Surrogate-model predictions

ML-predicted r²SCAN+rVV10 gives BiAlO₃(112̄0) (R3c) grown on CuI(110) (F4̄3m) a work of separation of 0.51 J/m². ML-predicted r²SCAN+rVV10 predicts that CoSi₂(110) (Fm3̄m) grown on Pt₃Ge(101) (I4/mcm) has a work of separation of 3.46 J/m².